# Learned estimates of DFT results for materials that may not exist (not first-principles results)

| Crystal | Functional | Remark | Electron barrier [eV] |
|---|---|---|---|
| Si3Ge with an Al0.5Si0.5O0.7N0.7 overlayer | ML-r2SCAN with hybrid band edges | a learned potential made the glass; this method failed a lab check | 1.95 |
| 4H-SiC with a Hf0.9Zn0.1O1.63N0.18 overlayer | ML-r2SCAN with hybrid band edges | a learned potential made the glass; this method failed a lab check | 0.59 |
| amorphous Y0.7Sr0.3O1.35 on GaN | ML-r2SCAN with hybrid band edges | a learned potential made the glass; this method failed a lab check | 1.43 |
| GaN with an Er0.6Ca0.4O1.3 overlayer | ML-r2SCAN with hybrid band edges | a learned potential made the glass; this method failed a lab check; 4f levels left out | 1.29 |
| 4H-SiC with a La0.9Mg0.1O1.45 overlayer | ML-r2SCAN with hybrid band edges | a learned potential made the glass; this method failed a lab check | 0.14 |
| Si with a Ba0.7Dy0.3O1.15 overlayer | ML-r2SCAN with hybrid band edges | a learned potential made the glass; this method failed a lab check; 4f levels left out | 0.97 |
| 4H-SiC with an ErTaO4 overlayer | ML-r2SCAN with hybrid band edges | a learned potential made the glass; this method failed a lab check; 4f levels left out | 0.31 |
| amorphous Ga0.8B0.2O1.5 on GaN | ML-r2SCAN with hybrid band edges | a learned potential made the glass; this method failed a lab check | 0.95 |